Estimates from a network trained on simulations for materials that may not exist:

ordered AuSe₀.₅S₀.₅ (I4₁22, tetragonal), T = 300 K / ML-r²SCAN+rVV10 / median MFP of heat-carrying phonons: 50 nm
YCO₃ (C2/c, monoclinic), T = 300 K / ML-r2SCAN / median MFP of heat-carrying phonons: 27.9 nm
ZnMnF₄ (P2₁/c, monoclinic), T = 300 K / ML-r²SCAN+U / median MFP of heat-carrying phonons: 11.6 nm
AgVSbO6 (C2/c), at 300 K / ML-r2SCAN / median MFP of heat-carrying phonons: 27.4 nm
ordered ZnSe₀.₇₅S₀.₂₅ (P4̄3m, cubic), T = 300 K / ML-r2SCAN / median MFP of heat-carrying phonons: 229 nm
CdSrF₄ (P2₁/c, monoclinic), T = 300 K / ML-r²SCAN+U / median MFP of heat-carrying phonons: 8.1 nm
Sr2Mn3Si3Te2Se8 (P21), at 300 K / ML-r²SCAN+rVV10 / median MFP of heat-carrying phonons: 12.8 nm
SrZn2Sb2 (P-3m1), at 300 K / ML-r2SCAN / median MFP of heat-carrying phonons: 26.7 nm
RaMoO₄ (P2₁/c, monoclinic), T = 300 K / ML-r²SCAN+U / median MFP of heat-carrying phonons: 6.2 nm
SrMn(BiO3)2 (R-3), at 300 K / ML-r²SCAN+U / median MFP of heat-carrying phonons: 3.8 nm
Sr2Mg2VW2N9 (P21), at 300 K / ML-r2SCAN / median MFP of heat-carrying phonons: 45 nm
HfP₂O₆F₂ (P3̄, trigonal), T = 300 K / ML-r²SCAN+rVV10 / median MFP of heat-carrying phonons: 17.8 nm
KZC (Pna2₁, orthorhombic), T = 300 K / ML-r²SCAN+rVV10 / median MFP of heat-carrying phonons: 5.6 nm
Y₂Al₂ZnGe₂O₁₀ (P1̄, triclinic), T = 300 K / ML-r2SCAN / median MFP of heat-carrying phonons: 45 nm
ordered Hg₀.₅Cd₀.₅Se (P4̄m2, tetragonal), T = 300 K / ML-r²SCAN+rVV10 / median MFP of heat-carrying phonons: 4.2 nm
Sr₂AlZn₄P₅ (P3̄m1, trigonal), T = 300 K / ML-r2SCAN / median MFP of heat-carrying phonons: 35.9 nm
AgCu(SeO₄)₂ (P1̄, triclinic), T = 300 K / ML-r2SCAN / median MFP of heat-carrying phonons: 13.1 nm
Na5Tb4Si4O16H (I-4), at 300 K / ML-r2SCAN / median MFP of heat-carrying phonons: 18.3 nm
Ca₂YPu₂MnO₁₁ (Cmc2₁, orthorhombic), T = 300 K / ML-r²SCAN+U / median MFP of heat-carrying phonons: 20.3 nm
As₄In₂S₉ (P3̄c1, trigonal), T = 300 K / ML-r²SCAN+rVV10 / median MFP of heat-carrying phonons: 15.3 nm
ThRhSb (F-43m), at 300 K / ML-r²SCAN+rVV10 / median MFP of heat-carrying phonons: 15.7 nm
Cs₂VCl₅F (I4mm, tetragonal), T = 300 K / ML-r²SCAN+U / median MFP of heat-carrying phonons: 10.5 nm
CaZnPHS2O2 (Cm), at 300 K / ML-r2SCAN / median MFP of heat-carrying phonons: 21.8 nm
CeTi₃O₈ (P1, triclinic), T = 300 K / ML-r2SCAN / median MFP of heat-carrying phonons: 13.3 nm
barium orthoplumbate (Pbam, orthorhombic), T = 300 K / ML-r2SCAN / median MFP of heat-carrying phonons: 29.1 nm
Ac₂O₂(O₂) (C2/m, monoclinic), T = 300 K / ML-r2SCAN / median MFP of heat-carrying phonons: 36.2 nm
LuErO₃ (Pnma, orthorhombic), T = 300 K / ML-r2SCAN / median MFP of heat-carrying phonons: 9.1 nm
CdIn₂SnAs₄ (I4̄2m, tetragonal), T = 300 K / ML-r²SCAN+rVV10 / median MFP of heat-carrying phonons: 309 nm
YHfNbO₆ (P2/c, monoclinic), T = 300 K / ML-r²SCAN+U / median MFP of heat-carrying phonons: 31.6 nm
OsAsS (Pnma, orthorhombic), T = 300 K / ML-r2SCAN / median MFP of heat-carrying phonons: 132 nm
ordered Bi₂Te₁.₅S₁.₅ (R3m, rhombohedral), T = 300 K / ML-r²SCAN+rVV10 / median MFP of heat-carrying phonons: 35.7 nm
Mn16Ni2SnO24 (P-62m), at 300 K / ML-r²SCAN+U / median MFP of heat-carrying phonons: 46 nm